Approximate values: calculated results with some random noise added.

We consider S substituting for Ge or Si at the Si0.75Ge0.25/Si(110) heterointerface (1.19×10¹⁴/cm²) (remark: the alloy is an ordered stand-in), for which the approximate HSE06 hybrid DFT energy of segregation to the interface from within Si0.75Ge0.25 is -0.02 eV.
The predicted energy change on moving the impurity from bulk silicon to the interface for Sn substituting for Ge or Si at the Si0.75Ge0.25/Si(001) heterointerface (1.69×10¹⁴/cm²) (remark: the alloy is an ordered stand-in), using approximate HSE06 hybrid DFT, is about 0.00 eV.
Going by approximate r2SCAN meta-GGA, the energy of segregation to the interface from within GaAs for Se in place of As at the interface of Al0.5Ga0.5As on GaAs(001) (1.56×10¹⁴ per cm²) should be -0.08 eV.
Applied to the Si/Si0.75Ge0.25(001) heterojunction with F incorporated interstitially at the interface (1.66×10¹⁴/cm²) (remark: the alloy is an ordered stand-in), approximate r2SCAN meta-GGA gives the energy change on moving the impurity from bulk silicon to the interface as about 0.0 eV.
According to approximate HSE06 hybrid DFT, the energy change on moving the impurity from bulk germanium to the interface for the Ge/Si(001) heterostructure with an interfacial Ge or Si atom replaced by Zn (1.69×10¹⁴/cm²) equals 0.1 eV.
The energy of segregation to the interface from within GaP obtained with approximate HSE06 hybrid DFT for O (interstitial) at the boundary between the GaP layer and the underlying Si(001) (1.69×10¹⁴/cm²) is about -1.6 eV.
In the approximate r2SCAN meta-GGA description of Sn substituting for Ge or Si at the Si0.75Ge0.25/Si(110) heterointerface (0.6×10¹⁴/cm²) (remark: the alloy is an ordered stand-in), the energy change on moving the impurity from bulk silicon to the interface is about -0.02 eV.
For a system consisting of Li (interstitial) at the boundary between the GaAs layer and the underlying Ge(001) (1.55×10¹⁴/cm²), the approximate r2SCAN meta-GGA energy of segregation to the interface from within GaAs is about -0.26 eV.
For the energy change on moving the impurity from bulk germanium to the interface of Li (interstitial) at the boundary between the Si0.5Ge0.5 layer and the underlying Ge(001) (1.55×10¹⁴/cm²) (remark: the alloy is an ordered stand-in), approximate r2SCAN meta-GGA yields -0.06 eV.
Checked the approximate r2SCAN meta-GGA energy of segregation to the interface from within Si0.5Ge0.5 for In in place of Ge or Si at the interface of Si0.5Ge0.5 on Si(110) (1.19×10¹⁴ per cm²) (remark: the alloy is an ordered stand-in) and got -0.02 eV.
The approximate r2SCAN meta-GGA data give the energy of segregation to the interface from within In0.25Ga0.75As for Bi replacing As at the interface between In0.25Ga0.75As and the GaAs(001) substrate (0.78×10¹⁴/cm²) as -0.06 eV.
With exchange and correlation described by approximate r2SCAN meta-GGA, the energy of segregation to the interface from within GaAs for Sn in place of Al or Ga at the interface of Al0.5Ga0.5As on GaAs(001) (0.78×10¹⁴ per cm²) is 0.01 eV.
The approximate r2SCAN meta-GGA data give the energy of segregation to the interface from within GaN for Be in place of Al or Ga at the interface of AlN on GaN(0001) (2.85×10¹⁴ per cm²) as 0.0 eV.
For Bi substituting for Ge or Si at the Si0.5Ge0.5/Si(111) heterointerface (1.95×10¹⁴/cm²) (remark: the alloy is an ordered stand-in), the energy change on moving the impurity from bulk silicon to the interface expected from approximate HSE06 hybrid DFT is about 0.00 eV.
For the energy of segregation to the interface from within In0.25Ga0.75As of the Mn-on-Ga or Mn-on-In substitutional defect at the interface of In0.25Ga0.75As on (001) GaAs (1.56×10¹⁴/cm²), approximate HSE06 hybrid DFT yields 0.0 eV.
[approximate r2SCAN meta-GGA] The energy change on moving the impurity from bulk silicon to the interface for the Ge/Si(110) heterostructure with an interfacial Ge or Si atom replaced by Zn (1.59×10¹⁴/cm²) is about -0.84 eV.
This section concerns substitutional Tl on Ge or Si sites at the Si0.5Ge0.5/Ge(001) interface (1.55×10¹⁴/cm²) (remark: the alloy is an ordered stand-in), whose energy change on moving the impurity from bulk germanium to the interface in approximate r2SCAN meta-GGA is 0.1 eV.
The approximate HSE06 hybrid DFT number for the energy of segregation to the interface from within Si0.75Ge0.25 of Sb substituting for Ge or Si at the Si0.75Ge0.25/Si(001) heterointerface (1.69×10¹⁴/cm²) (remark: the alloy is an ordered stand-in) is about 0.06 eV.
